* CuZn2 in P21/m: ML-r²SCAN+rVV10 energy of formation -0.07 eV per atom
* Ag3RhHfO5 in Pc, (010) surface: ML-r²SCAN+rVV10 surface energy 1.36 J/m²
* Co4Sb2N in P2_1/m, No. 11: ML-r²SCAN+rVV10 estimated band gap 0.00 eV
* LiAg2VO4 in Cmce, No. 64, (010) surface plane, from the bulk band edges: ML-r2SCAN ionization potential 6.03 eV
* MgFe2NiW3O12 in P3, No. 143: ML-r²SCAN+U shear modulus 62 GPa
* Ga0.1As0.18Sb0.08S0.64 glass: ML-HSE06 (remark: a learned potential made the glass) estimated gap without tail states 2.24 eV
* GaAs–amorphous GaScO3 interface: ML-r²SCAN with hybrid band edges (remark: a learned potential made the glass; this method failed a lab check) electron barrier 1.14 eV
* LaYSe3 in Pnma: ML-r²SCANh static permittivity 18.9
* 4H-SiC–amorphous Be0.9Zr0.1O1.1 interface: ML-r²SCAN with hybrid band edges (remark: a learned potential made the glass; this method failed a lab check) electron barrier 1.67 eV
* Nb3Mo on amorphous HfSiO4: ML-r2SCAN (remark: a learned potential made the glass; this method failed a lab check) effective work function 4.08 eV
* LiWAsO6 in P4_2nm, No. 102, (110) surface plane: ML-r2SCAN ionization potential 8.20 eV
* S0.75P0.25 glass: ML-r²SCAN+rVV10 (remark: a learned potential made the glass) Young's modulus 11.6 GPa
* SiGe(100)–VSn2 interface: ML-r²SCAN with HSE06 band edges (remark: this method failed a lab check) electron barrier 0.78 eV
* Fr2Ti2MnTl4F16 in P3m1, No. 156: ML-r²SCAN+U hole mass 33 m_e
* Zn5Ga7 in C2/m, No. 12, Zn and Ga on each other's sites, charge: 0: ML-r2SCAN energy to exchange two nearby atoms -0.01 eV
* LaMn2GeC in Cmcm, No. 63, (021) surface plane: ML-RPBE adsorption energy of N by RPBE -0.97 eV
* SnGdO4 in C2/c, No. 15: ML-r2SCAN (remark: without LO-TO splitting) top optical phonon 738 cm⁻¹
* Ta2CTeSe in P3m1, neutral Te vacancy, Te-rich: ML-r2SCAN defect formation energy 2.02 eV
* Ba6CuBiSN in R-3, No. 148: ML-r²SCAN+rVV10 plasma frequency 1.37 eV
* Zr3Y2Sn2Si in P6_3/mmc, No. 194: ML-r2SCAN shear modulus 53 GPa
* CrTeI in P3m1: ML-r²SCAN and r²SCAN+rVV10 static permittivity 11.0
* ScAl3(110)/AlInN2(110) [wurtzite (10-10)] interface: ML-r²SCAN+rVV10 with HSE06 band edges (remark: this method failed a lab check) electron barrier 0.27 eV
* Cu3NbSe4 in P-43m, No. 215, neutral Nb monovacancy (VNb), in the niobium-rich limit: ML-r2SCAN defect formation energy 5.45 eV
* Sc35AlSb18P18 in P3m1: ML-r2SCAN estimated band gap 0.00 eV